Surrogate-model predictions

Crystal	System	Method	Remark	(-2/-3) level measured from the valence band maximum [eV]
α-Al2O3	complex of Sc at an Al site and a missing O atom	ML-HSE06	shallow levels aren't counted	7.9